Estimates, from a fitted model

# ML-estimated Debye temperature [K]; ML-estimated melting temperature [K]; ML-estimated energy of formation [eV per atom]
ZrGeAu, 303, 1800, -0.69
Mg₃InPb [Pm3̄m, #221], 253, 800, -0.19
Cu(Mo3S4)2, 303, 1500, -0.72
Hf₀.₄₁Ti₀.₅₉S₂, 274, 1500, -1.56
HfNbBiVZr, 242, 1800, -0.34
Pb₂Pt₃, 192, 1200, -0.28
LiSn₆Pt₆, 220, 1300, -0.57
Ga₁₂AuPr₂, 269, 930, -0.38
SiPt₅, 233, 1600, -0.32
Sr₂DyTlCo₂S₇ [P4/mmm, #123], 245, 1400, -1.44
Y₂Mo₀.₅W₀.₅O₆ [C2/c, #15], 429, 1900, -3.19
MnCu, 359, 1300, -0.02
La0.7Y0.3PdGa, 213, 1400, -0.88
SiI₂O₉, 327, 630, -0.79
VTa3S1.8Se4.2, 254, 1600, -1.03
TmNi₂As₂, 304, 1700, -0.81
IrOSi, 447, 1800, -1.36
Al₂V₃Ni₂, 458, 1500, -0.35
HoCeRu₄, 198, 1700, -0.31
La₀.₀₃Y₀.₉₇, 237, 1700, -0.08
C₁₃KNb₆P₃, 508, 2000, -0.31
Cu2As2S, 278, 990, -0.19
Yb₂Pd₃B, 214, 1500, -0.75
NaNdKTaO₅, 361, 1800, -3.01